ML-GW (G0W0 from r²SCAN) predicts that Na2Cd3O4 (space group C2/m) has an estimated band gap of 1.66 eV.
ML-r2SCAN meta-GGA gives VZnSn2 (space group P4/nmm) a shear modulus of elasticity of 36.1 GPa.
ML-r2SCAN meta-GGA predicts that Sr2CaAl2As4 (space group C2/m) (calculated at 300 K) has a lattice thermal conductivity κl in the absence of isotopic disorder of 2.83 W m⁻¹ K⁻¹.
ML-r2SCAN meta-GGA predicts that KLi3GeO4 (space group P-1) has an electron effective mass of 0.52 m0.